These calculated values have been blurred a little, so none is exact.

This section concerns Al0.0625In0.9375As/AlSb, coherently strained to (110)-oriented GaSb, whose conduction band lineup (AlSb measured from In0.9375Al0.0625As) in approximate HSE06 + SOC is 1.2 eV.
For a system consisting of β-Al0.25In0.25Ga1.5O3/β-Ga2O3 on β-Ga2O3(−201), the approximate dielectric-dependent hybrid + SOC conduction band lineup (β-Ga2O3 measured from β-Al0.25In0.25Ga1.5O3) is 0.0 eV.
Result for In0.1875Al0.4375Ga0.375As0.375Sb0.625/GaSb, coherently strained to (110)-oriented GaSb, approximate HSE06 + SOC level, conduction band lineup (GaSb measured from In0.1875Al0.4375Ga0.375As0.375Sb0.625): 0.23 eV.
For In0.3125Al0.6875P/AlAs0.25P0.75 on GaAs(001), we find the approximate HSE06 + SOC conduction band lineup (AlAs0.25P0.75 measured from In0.3125Al0.6875P) to be about 0.21 eV.
In the approximate HSE06 + SOC description of Ge0.75Si0.25/Ge0.875Si0.125, coherently strained to (001)-oriented Si0.25Ge0.75, the conduction band lineup (Si0.125Ge0.875 measured from Si0.25Ge0.75) is 0.0 eV.
For the conduction band lineup (β-Al0.5Ga1.5O3 measured from β-Al1.25In0.5Ga0.25O3) for β-Al1.25In0.5Ga0.25O3/β-Ga1.5Al0.5O3, coherently strained to (010)-oriented β-Ga2O3, the approximate dielectric-dependent hybrid + SOC value is about -0.19 eV.
